Properties predicted by machine learning for possibly hypothetical materials (not first-principles results):

| Formula | Functional | Remark | Result |
|---|---|---|---|
| AlxGa1−xAs (x = 0.125)/In0.25Ga0.75As0.25Sb0.75 heterojunction grown on InP(001) | ML-HSE06 + spin-orbit coupling | this method failed a lab check | valence-band offset (Al0.125Ga0.875As minus In0.25Ga0.75As0.25Sb0.75) -0.64 eV |
| In0.5625Ga0.4375As0.3125P0.6875/In0.3125Ga0.6875P on GaAs(110) | ML-HSE06 + spin-orbit coupling | this method failed a lab check | valence-band offset (In0.5625Ga0.4375As0.3125P0.6875 minus In0.3125Ga0.6875P) 0.25 eV |
| Zn0.9375Cd0.0625S0.625Te0.375/InxGa1−xAs (x = 0.5625) heterojunction grown on InP(001) | ML-HSE06 + spin-orbit coupling | this method failed a lab check | valence-band offset (Zn0.9375Cd0.0625S0.625Te0.375 minus In0.5625Ga0.4375As) -0.38 eV |
| AlAs/AlAs1−xPx (x = 0.3125) heterojunction grown on GaAs(001) | ML-HSE06 + spin-orbit coupling | this method failed a lab check | valence-band offset (AlAs minus AlAs0.6875P0.3125) 0.11 eV |
| AlAs0.4375Sb0.5625/GaAs on In0.25Al0.75As(001) | ML-HSE06 + spin-orbit coupling | this method failed a lab check | valence-band offset (AlAs0.4375Sb0.5625 minus GaAs) 0.08 eV |
| Al0.25Ga0.75As0.8125P0.1875/GaAs heterojunction grown on GaAs(001) | ML-HSE06 + spin-orbit coupling | this method failed a lab check | valence-band offset (Al0.25Ga0.75As0.8125P0.1875 minus GaAs) -0.20 eV |
| AlxGa1−xP (x = 0.625)/InxGa1−xAs (x = 0.5) heterojunction grown on AlAs(001) | ML-HSE06 + spin-orbit coupling | this method failed a lab check | valence-band offset (Al0.625Ga0.375P minus In0.5Ga0.5As) -0.81 eV |
| GaAs1−xSbx (x = 0.3125)/Al0.375Ga0.625As0.25P0.75 heterojunction grown on InP(001) | ML-HSE06 + spin-orbit coupling | this method failed a lab check | valence-band offset (GaAs0.6875Sb0.3125 minus Al0.375Ga0.625As0.25P0.75) 0.52 eV |